Output of a DFT surrogate for real and hypothetical materials (not calculations).

Rb2TiP2 (rubidium titanium phosphide) (space group Ibam)
functional: ML-DFT (r2SCAN)
r2SCAN gap without the coupling: 0.7 eV

Li2CeH6 (lithium cerium hydride) (space group P-31m)
functional: ML-DFT (r2SCAN)
r2SCAN gap without the coupling: 1.1 eV

Ti2IrCuGe2 (space group I-42d)
functional: ML-DFT (r2SCAN)
r2SCAN gap without the coupling: 0.8 eV

Y25VO40 (yttrium vanadium oxide) (space group C2)
functional: ML-DFT (r2SCAN)
r2SCAN gap without the coupling: 2.8 eV

NaYSnCl6 (sodium yttrium tin chloride) (space group P312)
functional: ML-DFT (r2SCAN)
r2SCAN gap without the coupling: 3.9 eV

C19H18FBrO (space group P21)
functional: ML-DFT (r2SCAN)
r2SCAN gap without the coupling: 3.3 eV

KBa2NbO5 (potassium barium niobium oxide) (space group Immm)
functional: ML-DFT (r2SCAN)
r2SCAN gap without the coupling: 3.3 eV

Li2Ga3SiPbSe5S2 (space group C2)
functional: ML-DFT (r2SCAN)
r2SCAN gap without the coupling: 1.9 eV